Properties predicted by machine learning for real and hypothetical materials

With ML-r2SCAN+rVV10, we obtain for a MgSe (100)/Sr₃P₂O₈ (0001) junction (remark: this method failed a lab check) a W_sep of 0.5 J m-2.

Calculations on an In (101)/IrGe (101) junction with ML-r2SCAN+rVV10 (remark: this method failed a lab check) yield a W_sep of 2.1 J m-2.

Calculations on a TiSe (10-10)/hexagonal CdSe (11-20) junction with ML-r2SCAN+rVV10 (remark: this method failed a lab check) yield a W_sep of 0.5 J m-2.

With ML-r2SCAN+rVV10, we obtain for a Mo₂C (111)/AlTi₄N₃ (0001) junction (remark: this method failed a lab check) a W_sep of 4.7 J m-2.

With ML-r2SCAN+rVV10, we obtain for a MgCu₂ (110)/Cu₂GeSe₃ (010) junction (remark: this method failed a lab check) a W_sep of 1.8 J m-2.

With ML-r2SCAN+rVV10, we obtain for a Ta₅Ge₃ (110)/Mo₅Si₃ (100) junction (remark: this method failed a lab check) a W_sep of 4.7 J m-2.

With ML-r2SCAN+rVV10, we obtain for a TaN (11-20) [P-6m2]/cubic GeTe (111) junction (remark: this method failed a lab check) a W_sep of 2.2 J m-2.

Calculations on a ZnSiAs₂ (101)/ZnSe (110) junction with ML-r2SCAN+rVV10 (remark: this method failed a lab check) yield a W_sep of 0.5 J m-2.

With ML-r2SCAN+rVV10, we obtain for a Na (110)/BaSnO₃ (110) junction (remark: this method failed a lab check) a W_sep of 1.6 J m-2.

Calculations on an AlF₃ (10-14)/InGaAs₂ (100) [zincblende (110)] junction with ML-r2SCAN+rVV10 (remark: this method failed a lab check) yield a W_sep of 0.6 J m-2.

With ML-r2SCAN+rVV10, we obtain for P63/mmc La(0001) on Cmcm La3TaO7(110) (remark: this method failed a lab check) a W_sep of 1.3 J m-2.

With ML-r2SCAN+rVV10, we obtain for a HoS (100)/Zr (10-11) junction, lattice match 2 (remark: this method failed a lab check) a W_sep of 2.0 J m-2.

With ML-r2SCAN+rVV10, we obtain for P-4m2 Ga2AsP(100) [zincblende (110)] on I4/m XeIF7(001) (remark: this method failed a lab check) a W_sep of 0.5 J m-2.

With ML-r2SCAN+rVV10, we obtain for a LaOCl (001)/KI (110) junction (remark: this method failed a lab check) a W_sep of 0.2 J m-2.

With ML-r2SCAN+rVV10, we obtain for a SrZnO₂ (001)/LiCl (100) junction (remark: this method failed a lab check) a W_sep of 0.8 J m-2.

Calculations on a monoclinic Al₂O₃ (100)/SrY₂O₄ (001) junction with ML-r2SCAN+rVV10 (remark: this method failed a lab check) yield a W_sep of 1.2 J m-2.

Calculations on a Lu₂SiO₅ (10-1)/Ru (10-10) junction with ML-r2SCAN+rVV10 (remark: this method failed a lab check) yield a W_sep of 1.7 J m-2.

With ML-r2SCAN+rVV10, we obtain for Pm-3n Nb3Sn(100) on Ia-3 In2O3(110) (remark: this method failed a lab check) a W_sep of 3.3 J m-2.

With ML-r2SCAN+rVV10, we obtain for a ZrSi₂ (010)/K₂S (111) junction (remark: this method failed a lab check) a W_sep of 0.6 J m-2.

Calculations on a Hf (0001)/InGaO₃ (10-12) junction with ML-r2SCAN+rVV10 (remark: this method failed a lab check) yield a W_sep of 4.4 J m-2.

With ML-r2SCAN+rVV10, we obtain for a NaBr (100)/Ag (110) junction, lattice match 4 (remark: this method failed a lab check) a W_sep of 0.5 J m-2.

With ML-r2SCAN+rVV10, we obtain for a LaRu₂ (100)/WSe₂ (0001) junction (remark: this method failed a lab check) a W_sep of 1.1 J m-2.

Calculations on a SrF₂ (110)/CsICl₂ (01-12) junction with ML-r2SCAN+rVV10 (remark: this method failed a lab check) yield a W_sep of 0.2 J m-2.

With ML-r2SCAN+rVV10, we obtain for a Si (110)/ZnGeO₃ (0001) junction (remark: this method failed a lab check) a W_sep of 1.0 J m-2.

Calculations on P42/mnm TiO2(110) on Pm-3m LaMg(100) with ML-r2SCAN+rVV10 (remark: this method failed a lab check) yield a W_sep of 2.8 J m-2.

Calculations on a LiI (110)/TaNi₂ (001) junction with ML-r2SCAN+rVV10 (remark: this method failed a lab check) yield a W_sep of 1.2 J m-2.

Calculations on a Pd₂₀Te₇ (11-20)/Gd₂BiO₂ (001) junction with ML-r2SCAN+rVV10 (remark: this method failed a lab check) yield a W_sep of 2.8 J m-2.

With ML-r2SCAN+rVV10, we obtain for Pm-3m NiAl(110) on P-3m1 Pd3P2S8(0001) (remark: this method failed a lab check) a W_sep of 0.5 J m-2.

With ML-r2SCAN+rVV10, we obtain for an AgGaTe₂ (101)/cubic CuI (110) junction (remark: this method failed a lab check) a W_sep of 0.4 J m-2.

Calculations on R-3c InF3(10-14) on I4/mmm Ba2ZnN2(001), fit 2 with ML-r2SCAN+rVV10 (remark: this method failed a lab check) yield a W_sep of 1.5 J m-2.

With ML-r2SCAN+rVV10, we obtain for a NaN₃ (01-12)/AlInN₂ (110) [wurtzite (10-10)] junction (remark: this method failed a lab check) a W_sep of 0.8 J m-2.

Calculations on a Re (10-10)/Ir₃Ge₇ (100) junction with ML-r2SCAN+rVV10 (remark: this method failed a lab check) yield a W_sep of 3.7 J m-2.